Estimates, from a fitted model

# ML-estimated formation enthalpy [eV/atom]; ML-estimated volume per atom [Å³ per atom]
CuTh, -0.19 22.6
PaI$_{5}$, -1.01 43.4
AmBr$_{3}$, -2.00 29.6
U5Pb3, -0.13 27.3
PuNaRb$_{2}$Cl$_{6}$, -2.34 31.0
USb$_{3}$, -0.48 26.3
PuSeO$_{5}$, -1.99 15.14
Tb$_{2}$U, 0.02 28.9